Properties predicted by machine learning for real and hypothetical materials (not simulated directly)

Compound  Space group  Functional  Plasma frequency ω$_p$ [eV]
tetragonal Nb$_{12}$FeCo$_{15}$Te$_3$Ir$_5$  I$\bar{4}$m2, No. 119  ML-r²SCAN  2.0
VRe6Mn2  C2/m  ML-r²SCAN  3.3